Surrogate-model predictions

With estimated r²SCAN+rVV10, we obtain for Fdd2 Y3Ge5(011) on I4/mmm Ba2HfS4(001) (remark: this method failed a lab check: work of separation) a work of separation per unit area of 0.94 J m⁻².